{"compound": "Ba5P3F", "space_group": "I4/mcm", "system": "(001)-oriented surface, from the bulk band edges", "method": "ML-HSE06", "EA [eV]": 1.8}